Output of a DFT surrogate for materials that may not exist:

ML-r²SCAN+rVV10 run on Ca(111) on RuO2(101) (rutile structure) (remark: this method failed a lab check) finished: work of separation = 3.85 J/m²
ML-r²SCAN+rVV10 run on rock salt-type TiN(001)–Co(0001) interface (remark: this method failed a lab check) finished: work of separation = 2.53 J/m²